# Output of a DFT surrogate (not first-principles results)

ML-r2SCAN+rVV10 run on K(110) on TaSi2(10−11) (C40 structure) (remark: this method failed a lab check) finished: interfacial work of separation = 1.10 J/m²
ML-r2SCAN+rVV10 run on Al(001) deposited on M′-fergusonite-structured YTaO4(010) (remark: this method failed a lab check) finished: interfacial work of separation = 0.62 J/m²
ML-r2SCAN+rVV10 run on Sn(100) on Ta2Si(112) (CuAl2 structure) (remark: this method failed a lab check) finished: interfacial work of separation = 2.42 J/m²
ML-r2SCAN+rVV10 run on Be(0001) deposited on aluminium diboride-structured ScB2(10−11) (remark: this method failed a lab check) finished: interfacial work of separation = 2.87 J/m²
ML-r2SCAN+rVV10 run on Co(0001) deposited on Mo-terminated CuAl2-structured Mo2B(001) (remark: this method failed a lab check) finished: interfacial work of separation = 5.02 J/m²
ML-r2SCAN+rVV10 run on Pb(001) on NbO(110) (niobium monoxide structure) (remark: this method failed a lab check) finished: interfacial work of separation = 1.75 J/m²
ML-r2SCAN+rVV10 run on Sc(0001) deposited on Si-terminated caesium chloride-structured RuSi(111) (remark: this method failed a lab check) finished: interfacial work of separation = 3.95 J/m²
ML-r2SCAN+rVV10 run on Bi(0001) deposited on anti-CdI2-structured Ta2C(0001) (remark: this method failed a lab check) finished: interfacial work of separation = 1.81 J/m²
ML-r2SCAN+rVV10 run on Rh(001) deposited on TaN-terminated TaN(10−11) (tungsten carbide type) (remark: this method failed a lab check) finished: interfacial work of separation = 4.55 J/m²
ML-r2SCAN+rVV10 run on In(101) on Al2O3(11−20) (corundum structure) (remark: this method failed a lab check) finished: interfacial work of separation = 0.57 J/m²
ML-r2SCAN+rVV10 run on Ir(111) deposited on ζ-Fe2N-structured Mo2C(111) (remark: this method failed a lab check) finished: interfacial work of separation = 4.19 J/m²
ML-r2SCAN+rVV10 run on Hf(0001) deposited on Ca-terminated orthorhombic perovskite-structured CaZrO3(010) (remark: this method failed a lab check) finished: interfacial work of separation = 1.68 J/m²
ML-r2SCAN+rVV10 run on Pd(111) on ReO3(110) (rhenium trioxide structure) (remark: this method failed a lab check) finished: interfacial work of separation = 0.73 J/m²
ML-r2SCAN+rVV10 run on Ag(111) deposited on scheelite-structured LiYF4(101) (remark: this method failed a lab check) finished: interfacial work of separation = 0.38 J/m²
ML-r2SCAN+rVV10 run on Au(001) deposited on fluorite-structured BaF2(111) (remark: this method failed a lab check) finished: interfacial work of separation = 0.46 J/m²
ML-r2SCAN+rVV10 run on Ta(110) deposited on TaN-terminated TaN(0001) (ε-TaN type) (remark: this method failed a lab check) finished: interfacial work of separation = 4.68 J/m²
ML-r2SCAN+rVV10 run on Cu3Au(111) deposited on wolframite-structured MgWO4(010) (remark: this method failed a lab check) finished: interfacial work of separation = 0.62 J/m²
ML-r2SCAN+rVV10 run on Rh(001) on MoN(10−11) (δ-MoN structure) (remark: this method failed a lab check) finished: interfacial work of separation = 4.34 J/m²
ML-r2SCAN+rVV10 run on W(110) on ZrO2(100) (polar orthorhombic hafnia structure) (remark: this method failed a lab check) finished: interfacial work of separation = 2.25 J/m²
ML-r2SCAN+rVV10 run on Zn(0001) deposited on monoclinic tungsten trioxide-structured WO3(−101) (remark: this method failed a lab check) finished: interfacial work of separation = 0.50 J/m²
ML-r2SCAN+rVV10 run on Cd(0001) deposited on N-terminated antiperovskite-structured Ti3AlN(111) (remark: this method failed a lab check) finished: interfacial work of separation = 1.44 J/m²
ML-r2SCAN+rVV10 run on Al3Sc(111) on Sn-ended Zr2SnC(0001) (211 MAX structure) (remark: this method failed a lab check) finished: interfacial work of separation = 2.05 J/m²
ML-r2SCAN+rVV10 run on Ti(0001) deposited on Ti-terminated 211 MAX-structured Ti2SnC(0001) (remark: this method failed a lab check) finished: interfacial work of separation = 4.37 J/m²
ML-r2SCAN+rVV10 run on Ce(001) on BiOCl(001) (matlockite structure) (remark: this method failed a lab check) finished: interfacial work of separation = 1.01 J/m²
ML-r2SCAN+rVV10 run on RuAl(110) deposited on Si-terminated FeSi-structured CoSi(111) (remark: this method failed a lab check) finished: interfacial work of separation = 3.85 J/m²
ML-r2SCAN+rVV10 run on Ir(111) on SrO-ended SrTiO3(001) (cubic perovskite structure) (remark: this method failed a lab check) finished: interfacial work of separation = 0.90 J/m²
ML-r2SCAN+rVV10 run on Pb(001) deposited on Mo-terminated A15-structured Mo3Si(001) (remark: this method failed a lab check) finished: interfacial work of separation = 1.96 J/m²
ML-r2SCAN+rVV10 run on Ir(111) deposited on rock salt-structured KCl(001) (remark: this method failed a lab check) finished: interfacial work of separation = 0.47 J/m²
ML-r2SCAN+rVV10 run on Ru(0001) deposited on rhombohedral MoB2-structured MoB2(10−14) (remark: this method failed a lab check) finished: interfacial work of separation = 4.40 J/m²
ML-r2SCAN+rVV10 run on Nb(110) deposited on Mg-terminated cubic perovskite-structured KMgF3(001) (remark: this method failed a lab check) finished: interfacial work of separation = 0.61 J/m²
ML-r2SCAN+rVV10 run on Ni(001) on TaN-ended Ta2N(10−11) (ε-Fe2N structure) (remark: this method failed a lab check) finished: interfacial work of separation = 3.62 J/m²
ML-r2SCAN+rVV10 run on Li(110) deposited on orthorhombic perovskite-structured CaTiO3(100) (remark: this method failed a lab check) finished: interfacial work of separation = 1.55 J/m²